Values estimated by a neural network for materials that may not exist (not first-principles results).

formula  symmetry  case  theory  remark  result
Cu2MgSiSeS3  No. 8  Al_Si, in the growth regime where the defect forms most readily  ML-r²SCAN with HSE06 band edges  further charges may be stable  formation energy with the Fermi level at midgap -0.01 eV
Lu2Mg6ScSb3O18  No. 4  Va_Mg, in the growth regime where the defect forms most readily  ML-r²SCAN with HSE06 band edges  further charges may be stable  formation energy with the Fermi level at midgap 2.32 eV
ordered In0.5Al0.5P  No. 122  Ru_P  an ML model of the study of a defect (r²SCAN+rVV10, against HSE06's band edges)  further charges may be stable  defect formation energy at mid-gap under the most favorable growth conditions 2.96 eV
Mg2BeS3  No. 36  As_S  an ML model of the study of a defect (r²SCAN, against HSE06's band edges)  further charges may be stable  defect formation energy at mid-gap under the most favorable growth conditions 1.19 eV
LaGaO3 (lanthanum gallate)  No. 62  H_i, in the growth regime where the defect forms most readily  ML-r²SCAN with HSE06 band edges  further charges may be stable  formation energy with the Fermi level at midgap 1.39 eV
NaZnP  No. 129  H_i, in the growth regime where the defect forms most readily  ML-r²SCAN with HSE06 band edges  further charges may be stable  formation energy with the Fermi level at midgap 1.95 eV
La3BiTe6  No. 36  N_Te, in the growth regime where the defect forms most readily  ML-r²SCAN with HSE06 band edges  further charges may be stable  formation energy with the Fermi level at midgap 2.43 eV
Ag2InBS4  No. 82  Sn_In, in the growth regime where the defect forms most readily  ML-r²SCAN with HSE06 band edges  further charges may be stable  formation energy with the Fermi level at midgap 0.61 eV
Rb4GeO4  No. 2  Br_O, in the growth regime where the defect forms most readily  ML-r²SCAN with HSE06 band edges  further charges may be stable  formation energy with the Fermi level at midgap 1.69 eV
Li2MgSiTe4  No. 121  O_Te, in the growth regime where the defect forms most readily  ML-r²SCAN+rVV10 with HSE06 band edges  further charges may be stable  formation energy with the Fermi level at midgap 2.06 eV
ScTaO2(SeO3)2  No. 14  Ta_Sc, in the growth regime where the defect forms most readily  ML-r²SCAN with HSE06 band edges  further charges may be stable  formation energy with the Fermi level at midgap 1.58 eV
Cu2ZnGeTeS3  No. 8  Yb_Cu  an ML model of the study of a defect (r²SCAN, against HSE06's band edges)  further charges may be stable  defect formation energy at mid-gap under the most favorable growth conditions 1.79 eV
RbVMoO6  No. 62  vanadium interstitial, in the growth regime where the defect forms most readily  ML-r²SCAN with HSE06 band edges  further charges may be stable  formation energy with the Fermi level at midgap 0.07 eV
CaGdScTe3O  Ima2  interstitial Sc, in the growth that favours it most  ML-r²SCAN with HSE06 band edges  further charges may be stable  formation energy with the Fermi level at midgap 1.68 eV
Ta2Ni3S8  Pbam  Cl on S's site, in the growth that favours it most  ML-r²SCAN with HSE06 band edges  further charges may be stable  formation energy with the Fermi level at midgap 0.28 eV
CsZnAuS2  No. 67  Cl_S, in the growth regime where the defect forms most readily  ML-r²SCAN+rVV10 with HSE06 band edges  further charges may be stable  formation energy with the Fermi level at midgap 1.83 eV
ordered Sn0.5Ge0.5Te  No. 6  C_i  an ML model of the study of a defect (r²SCAN+rVV10, against HSE06's band edges)  further charges may be stable  defect formation energy at mid-gap under the most favorable growth conditions 2.88 eV
ZnP2O6 (zinc metaphosphate)  No. 15  Va_Zn, in the growth regime where the defect forms most readily  ML-r²SCAN with HSE06 band edges  further charges may be stable  formation energy with the Fermi level at midgap 0.75 eV
AgInSeS  No. 9  Na_i, in the growth regime where the defect forms most readily  ML-r²SCAN+rVV10 with HSE06 band edges  further charges may be stable  formation energy with the Fermi level at midgap 0.88 eV
Sc2InN3  Cmc21  Zn on Sc's site, in the growth that favours it most  ML-r²SCAN with HSE06 band edges  further charges may be stable  formation energy with the Fermi level at midgap 1.08 eV
CaAl2ThO6  R32  C on O's site, in the growth that favours it most  ML-r²SCAN with HSE06 band edges  further charges may be stable  formation energy with the Fermi level at midgap 3.86 eV
PtS (platinum(II) sulfide)  No. 84  F_S, in the growth regime where the defect forms most readily  ML-r²SCAN with HSE06 band edges  further charges may be stable  formation energy with the Fermi level at midgap 0.99 eV
Cu2In2Se3S  No. 5  Sn_In, in the growth regime where the defect forms most readily  ML-r²SCAN with HSE06 band edges  further charges may be stable  formation energy with the Fermi level at midgap 0.25 eV
LuTaO4  Pm-3m  Pt on Ta's site  an ML model of the study of a defect (r²SCAN, against HSE06's band edges, with one trapped carrier's self-interaction removed)  further charges may be stable  defect formation energy at mid-gap under the most favorable growth conditions 0.75 eV
Sr3Mg3Al4P8  No. 146  Se_P, in the growth regime where the defect forms most readily  ML-r²SCAN with HSE06 band edges  further charges may be stable  formation energy with the Fermi level at midgap 0.26 eV
Zn2SnSiAs4  I-4  interstitial S  an ML model of the study of a defect (r²SCAN, against HSE06's band edges)  further charges may be stable  defect formation energy at mid-gap under the most favorable growth conditions 2.70 eV
InAl2Sb3  No. 9  Sb_Al, in the growth regime where the defect forms most readily  ML-r²SCAN+rVV10 with HSE06 band edges  further charges may be stable  formation energy with the Fermi level at midgap 1.64 eV
Li6AcSb3  No. 166  Va_Sb, in the growth regime where the defect forms most readily  ML-r²SCAN+rVV10 with HSE06 band edges  further charges may be stable  formation energy with the Fermi level at midgap 0.84 eV
BSe2  P21/c  As on Se's site, in the growth that favours it most  ML-r²SCAN+rVV10 with HSE06 band edges  further charges may be stable  formation energy with the Fermi level at midgap 0.94 eV
SiP (silicon phosphide)  No. 36  Ge_P, in the growth regime where the defect forms most readily  ML-r²SCAN+rVV10 with HSE06 band edges  further charges may be stable  formation energy with the Fermi level at midgap 0.88 eV
Al4TiO8  No. 12  Br_O  an ML model of the study of a defect (r²SCAN+rVV10, against HSE06's band edges)  further charges may be stable  defect formation energy at mid-gap under the most favorable growth conditions 0.13 eV
CdAlSbS  No. 160  Cu_Cd, in the growth regime where the defect forms most readily  ML-r²SCAN+rVV10 with HSE06 band edges  further charges may be stable  formation energy with the Fermi level at midgap 0.80 eV